# Approximate values from a learned model (not calculations)

With an ML model of a dielectric-dependent hybrid + spin-orbit coupling, we obtain for Sr0.5Pb0.5TiO3/Ba0.5Pb0.5HfO3 on CaZr0.75Ti0.25O3(001) (remark: this method failed a lab check) an electron barrier from the first layer into the second of 0.8 eV.
Calculations on a KTaO3/AgTaO3 heterostructure on a (001) BaTiO3 substrate with an ML model of a dielectric-dependent hybrid + spin-orbit coupling (remark: this method failed a lab check) yield an electron barrier from the first layer into the second of 0.2 eV.
Calculations on a CaxPb1−xSnO3 (x = 0.5)/AgTaO3 heterostructure on a (001) CaZr0.5Ge0.5O3 substrate with an ML model of a dielectric-dependent hybrid + spin-orbit coupling (remark: this method failed a lab check) yield an electron barrier from the first layer into the second of -0.5 eV.
With an ML model of a dielectric-dependent hybrid + spin-orbit coupling, we obtain for a KNbO3/PbZrO3 heterostructure on a (001) NdScO3 substrate (remark: this method failed a lab check) an electron barrier from the first layer into the second of 1.2 eV.
Calculations on BiGaO3/LaLuO3 on Ba0.5Ca0.5HfO3(001) with an ML model of a dielectric-dependent hybrid + spin-orbit coupling (remark: this method failed a lab check) yield an electron barrier from the first layer into the second of 3.2 eV.
With an ML model of a dielectric-dependent hybrid + spin-orbit coupling, we obtain for a β-(InxGa1−x)2O3 (x = 0.25)/β-Al0.5In0.25Ga1.25O3 heterostructure on a (010) β-Al0.5In0.5GaO3 substrate (remark: this method failed a lab check) an electron barrier from the first layer into the second of 0.6 eV.
Calculations on a β-AlxIn1−xGaO3 (x = 0.5)/β-AlInxGa1−xO3 (x = 0.25) heterostructure on a (010) β-Al0.25In0.25Ga1.5O3 substrate with an ML model of a dielectric-dependent hybrid + spin-orbit coupling (remark: this method failed a lab check) yield an electron barrier from the first layer into the second of 0.7 eV.
Calculations on Ba0.5Pb0.5Zr0.5Hf0.5O3/SrTiO3 on KNbO3(001) with an ML model of a dielectric-dependent hybrid + spin-orbit coupling (remark: this method failed a lab check) yield an electron barrier from the first layer into the second of -0.8 eV.
Calculations on NaTa0.5Sb0.5O3/Sr0.5Pb0.5TiO3 on LSAT(001) with an ML model of a dielectric-dependent hybrid + spin-orbit coupling (remark: this method failed a lab check) yield an electron barrier from the first layer into the second of -1.1 eV.
With an ML model of a dielectric-dependent hybrid + spin-orbit coupling, we obtain for β-Al0.25Ga1.75O3/β-Al0.5In0.5GaO3 on β-Al0.75Ga1.25O3(001) (remark: this method failed a lab check) an electron barrier from the first layer into the second of -0.3 eV.
Calculations on BaSnO3/Ba0.5Sr0.5HfO3 on SrZr0.5Hf0.5O3(001) with an ML model of a dielectric-dependent hybrid + spin-orbit coupling (remark: this method failed a lab check) yield an electron barrier from the first layer into the second of 2.9 eV.
With an ML model of a dielectric-dependent hybrid + spin-orbit coupling, we obtain for a β-AlInxGa1−xO3 (x = 0.5)/β-Al0.25In0.5Ga1.25O3 heterostructure on a (001) β-AlIn0.25Ga0.75O3 substrate (remark: this method failed a lab check) an electron barrier from the first layer into the second of -0.3 eV.
With an ML model of a dielectric-dependent hybrid + spin-orbit coupling, we obtain for a β-AlGaO3/β-(AlxGa1−x)2O3 (x = 0.75) heterostructure on a (010) β-Al1.25In0.25Ga0.5O3 substrate (remark: this method failed a lab check) an electron barrier from the first layer into the second of 0.4 eV.
With an ML model of a dielectric-dependent hybrid + spin-orbit coupling, we obtain for β-AlGaO3/β-Ga2O3 on β-Al1.25Ga0.75O3(010) (remark: this method failed a lab check) an electron barrier from the first layer into the second of -1.2 eV.
Calculations on an YScO3/Ba0.5Sr0.5Zr0.25Ti0.75O3 heterostructure on a (001) KNbO3 substrate with an ML model of a dielectric-dependent hybrid + spin-orbit coupling (remark: this method failed a lab check) yield an electron barrier from the first layer into the second of -3.0 eV.
With an ML model of a dielectric-dependent hybrid + spin-orbit coupling, we obtain for a LaScxIn1−xO3 (x = 0.5)/PbHfxSn1−xO3 (x = 0.25) heterostructure on a (001) SrTiO3 substrate (remark: this method failed a lab check) an electron barrier from the first layer into the second of -2.6 eV.
With an ML model of a dielectric-dependent hybrid + spin-orbit coupling, we obtain for a CaHfO3/LaxY1−xScO3 (x = 0.5) heterostructure on a (001) CaGeSe3 substrate (remark: this method failed a lab check) an electron barrier from the first layer into the second of 0.2 eV.
With an ML model of a dielectric-dependent hybrid + spin-orbit coupling, we obtain for a β-Al1.25In0.5Ga0.25O3/β-AlxIn1−xGaO3 (x = 0.75) heterostructure on a (−201) β-In0.25Ga1.75O3 substrate (remark: this method failed a lab check) an electron barrier from the first layer into the second of -0.2 eV.
With an ML model of a dielectric-dependent hybrid + spin-orbit coupling, we obtain for a LaxBi1−xLuO3 (x = 0.5)/SrxPb1−xZrO3 (x = 0.5) heterostructure on a (001) KTa0.75Sb0.25O3 substrate (remark: this method failed a lab check) an electron barrier from the first layer into the second of 0.2 eV.
Calculations on a BaZrxTi1−xO3 (x = 0.5)/Ba0.5Ca0.5Hf0.5Ti0.5O3 heterostructure on a (001) BaTiO3 substrate with an ML model of a dielectric-dependent hybrid + spin-orbit coupling (remark: this method failed a lab check) yield an electron barrier from the first layer into the second of 0.2 eV.
With an ML model of a dielectric-dependent hybrid + spin-orbit coupling, we obtain for a KTaO3/LaAlxSc1−xO3 (x = 0.25) heterostructure on a (001) La0.5Y0.5ScO3 substrate (remark: this method failed a lab check) an electron barrier from the first layer into the second of 2.6 eV.
With an ML model of a dielectric-dependent hybrid + spin-orbit coupling, we obtain for a Ba0.5Ca0.5Zr0.75Sn0.25O3/BaxSr1−xZrO3 (x = 0.5) heterostructure on a (001) KTaO3 substrate (remark: this method failed a lab check) an electron barrier from the first layer into the second of -0.4 eV.
With an ML model of a dielectric-dependent hybrid + spin-orbit coupling, we obtain for a BaxPb1−xHfO3 (x = 0.5)/SrHfO3 heterostructure on a (001) SrHfO3 substrate (remark: this method failed a lab check) an electron barrier from the first layer into the second of 1.3 eV.
Calculations on a β-Ga2O3/β-(AlxGa1−x)2O3 (x = 0.75) heterostructure on a (−201) β-Al1.25Ga0.75O3 substrate with an ML model of a dielectric-dependent hybrid + spin-orbit coupling (remark: this method failed a lab check) yield an electron barrier from the first layer into the second of 1.3 eV.
Calculations on a LaAlxSc1−xO3 (x = 0.75)/AgTaxNb1−xO3 (x = 0.5) heterostructure on a (001) La0.5Bi0.5ScO3 substrate with an ML model of a dielectric-dependent hybrid + spin-orbit coupling (remark: this method failed a lab check) yield an electron barrier from the first layer into the second of -2.5 eV.
With an ML model of a dielectric-dependent hybrid + spin-orbit coupling, we obtain for a CaZrO3/PbTiO3 heterostructure on a (001) NdScO3 substrate (remark: this method failed a lab check) an electron barrier from the first layer into the second of -2.2 eV.
With an ML model of a dielectric-dependent hybrid + spin-orbit coupling, we obtain for a KxNa1−xTaO3 (x = 0.5)/CaTiO3 heterostructure on a (001) SrTiO3 substrate (remark: this method failed a lab check) an electron barrier from the first layer into the second of 0.1 eV.
With an ML model of a dielectric-dependent hybrid + spin-orbit coupling, we obtain for PbHfO3/KNb0.75Sb0.25O3 on SrSnO3(001) (remark: this method failed a lab check) an electron barrier from the first layer into the second of -1.2 eV.
Calculations on a β-(AlxGa1−x)2O3 (x = 0.375)/β-Al0.75In0.5Ga0.75O3 heterostructure on a (001) β-Al1.25In0.25Ga0.5O3 substrate with an ML model of a dielectric-dependent hybrid + spin-orbit coupling (remark: this method failed a lab check) yield an electron barrier from the first layer into the second of -0.7 eV.
Calculations on a CaZrO3/PbZrO3 heterostructure on a (001) KNbO3 substrate with an ML model of a dielectric-dependent hybrid + spin-orbit coupling (remark: this method failed a lab check) yield an electron barrier from the first layer into the second of -1.8 eV.
Calculations on an YScO3/SrxPb1−xSnO3 (x = 0.5) heterostructure on a (001) Sr0.5Pb0.5Zr0.25Ti0.75O3 substrate with an ML model of a dielectric-dependent hybrid + spin-orbit coupling (remark: this method failed a lab check) yield an electron barrier from the first layer into the second of -2.9 eV.
Calculations on a β-AlxIn1−xGaO3 (x = 0.75)/β-AlGaO3 heterostructure on a (010) β-Al0.5Ga1.5O3 substrate with an ML model of a dielectric-dependent hybrid + spin-orbit coupling (remark: this method failed a lab check) yield an electron barrier from the first layer into the second of 0.6 eV.